Estimated by a model fitted to DFT

Within estimated HSE06, a beryllium interstitial defect paired with a manganese interstitial defect in elemental silicon (remark: shallow levels aren't counted) is found to have a transition level above valence band (+2/+1) of 0.13 eV.
Hafnium-site yttrium paired with a beryllium interstitial defect in m-hafnium dioxide was studied in estimated HSE06, where its binding energy (positive if they attract) (Y_Hf(-1) + Be_i(+2) → Y_Hf–Be_i(+1)) equals 0.66 eV.
Gallium-site lithium paired with arsenic-site silicon in gallium monoarsenide was studied in ML-estimated HSE06, where its binding energy (positive if they attract) (Li_Ga(-2) + Si_As(-1) → Li_Ga–Si_As(-3)) equals -1.1 eV.
Within ML-predicted r2SCAN, Sr migration by the vacancy mechanism in GaN (P63mc) (wurtzite, on Ga's site, paired with a vacancy of Ga, charge -4) is found to have a migration barrier of 2.62 eV.
Within surrogate HSE06, zirconium-site germanium paired with a carbon interstitial defect in monoclinic zirconium oxide is found to have a binding energy (positive if they attract) (between neutral defects) of 1.56 eV.
Phosphorus-site selenium paired with indium-site zirconium in indium monophosphide was studied in ML-HSE06, where its binding energy (positive if they attract) (between neutral defects) equals -0.38 eV.
Mg on Si's site next to interstitial N in 4H-SiC (P63mc) was studied in ML-predicted HSE06, where its binding energy (positive if they attract) (Fermi level at the conduction band's bottom) equals -0.56 eV.
Within ML-HSE06, silicon-site yttrium paired with silicon-site zinc in α-quartz silicon(IV) oxide (P3221) is found to have a binding energy (positive if they attract) (Y_Si(0) + Zn_Si(0) → Y_Si–Zn_Si(0)) of 2.06 eV.
Within surrogate HSE06, oxygen-site bromine paired with silicon-site tin in zirconium(IV) silicate (I41/amd) (remark: shallow levels aren't counted) is found to have a transition level above valence band (+2/+1) of 0.39 eV.
Within surrogate HSE06, hafnium-site magnesium paired with hafnium-site zinc in ordered Hf0.5Zr0.5O2 (Pc) (ordered alloy structure) is found to have a binding energy (positive if they attract) (Mg_Hf(0) + Zn_Hf(-1) → Mg_Hf–Zn_Hf(-1)) of 1.3 eV.
Within surrogate HSE06, oxygen-site fluorine paired with lanthanum-site indium in hexagonal lanthanum(III) oxide is found to have a binding energy (positive if they attract) (F_O(+1) + In_La(0) → F_O–In_La(+1)) of 0.22 eV.
Within estimated HSE06, sulfur-site carbon paired with a hydrogen interstitial defect in sphalerite (zinc(II) sulfide) is found to have a binding energy (positive if they attract) (Fermi level at the valence band's top) of 0.53 eV.
Within estimated HSE06, Ge on Zn's site next to interstitial H in wurtzite ZnO (P63mc) is found to have a binding energy (positive if they attract) (Ge_Zn(0) + H_i(+1) → Ge_Zn–H_i(+1)) of 0.57 eV.
Within surrogate HSE06, Be on In's site next to Ge on Ga's site in CuAu-I ordered InGaAs2 (P-4m2) (an ordered alloy) is found to have a binding energy (positive if they attract) (between neutral defects) of 0.88 eV.
A substitutional tin dopant paired with a fluorine interstitial defect in germanium was studied in ML-predicted HSE06, where its binding energy (positive if they attract) (Sn_Ge(0) + F_i(+1) → Sn_Ge–F_i(+1)) equals -0.02 eV.
Oxygen-site fluorine paired with aluminum-site lithium in α-aluminium oxide (R-3c) was studied in ML-estimated HSE06, where its binding energy (positive if they attract) (F_O(+1) + Li_Al(-2) → F_O–Li_Al(-1)) equals 1.51 eV.